Estimates, from a fitted model

For each compound: ML-estimated fundamental band gap [electron-volts]; ML-estimated enthalpy of formation [eV atom⁻¹]; ML-estimated melting point [K]; ML-estimated highest zone-centre phonon frequency [cm⁻¹]
thallium bismuth selenide Tl2BiSe4 0.73 -0.29 750 218
BaDy0.8Sb0.2ClO2 4.12 -3.19 1800 657
Zn3Hg2S4Se 1.67 -0.65 1300 345
Ce3Ge2O8I 3.10 -2.95 2000 781
CdSnSbP 0.50 -0.11 830 320
Si0.43Sn0.57 0.63 0.06 800 379
Sb5BrO7 2.87 -1.39 940 691
Ta11(BaSe6)5 0.77 -1.18 1600 253
MgMnAl2Se6 2.51 -1.03 1200 393
Ba4Ti0.38Pt2.62O10 1.99 -2.10 1700 727
ZnNi0.6Ba0.4P4O12 5.37 -2.40 1200 1302
Bi2S0.01Se2.99 0.30 -0.28 980 180
Cs2Ca3(Ga4O7)4 4.58 -2.41 1800 840
NaSiNO 5.61 -1.97 1600 1081
B2W(PbO2)6 2.96 -1.76 1100 1320
In2AgAsSe2 0.79 -0.41 1100 232
zinc lithium niobium selenide Zn2LiNbSe4 1.36 -0.96 1300 358
K3CoC6Au6 2.12 0.17 1100 1497
MgH5C8S5 2.67 0.00 560 3160
Eu3Mn2Cu6Ge3Se14 1.81 -0.83 1100 283
C4H2O2NS0.75Te0.25I 2.12 -0.19 540 3274
Al0.8Ga0.2N 5.32 -1.47 2500 788
Ni3Mo0.97Nb0.03Te2O10 2.83 -1.40 1300 869
Cs3Sb0.2Bi1.8Cl9 3.04 -1.62 930 300
sodium aluminum hydride NaAlH2 2.01 -0.12 640 1512
rhombohedral CrSiSe3 (space group No. 148) 1.11 -0.63 1200 557
monoclinic Cs2Sn(ZrSe3)2 (space group No. 14) 1.21 -1.39 1300 261
silver platinum selenide Ag2PtSe10 0.97 -0.12 780 248
BaS0.96Se0.04 3.69 -2.40 2300 182
Mn0.5Cd0.5Se0.79S0.21 2.38 -0.77 1400 280
Fe2Se0.09O2.91 2.08 -1.66 1600 677
Li6V4Cd3Ge4S20 1.80 -0.96 1200 476